Estimated by a model fitted to DFT

estimated r2SCAN+rVV10 predicts that Pm-3m SmRh(110) on F-43m CdS(110) (remark: this method failed a lab check: work of separation) has a W_sep of 1.7 J/m². estimated r2SCAN+rVV10 gives the Nb3Te4(10-10)/RbIO3(11-20) interface (remark: this method failed a lab check: work of separation) a W_sep of 1.4 J/m². estimated r2SCAN+rVV10 gives Fd-3m NdPt2(110) on R-3m RbSmO2(10-14) (remark: this method failed a lab check: work of separation) a W_sep of 1.2 J/m². estimated r2SCAN+rVV10 predicts that the ScN(001) (rock salt structure)–Re(0001) interface (remark: this method failed its lab check) has a W_sep of 2.1 J/m².